Surrogate-model predictions

Formula; Symmetry; System; Theory; E_bind (energy cost of separating the pair) for (Ga_{Si}–Nb_{Si})′ from Ga_{Si}′ + Nb_{Si}^{×} [eV]
alpha-quartz SiO2; P3221, #154; niobium-on-silicon substitution next to a gallium-on-silicon substitution; surrogate hybrid DFT (HSE06); 0.11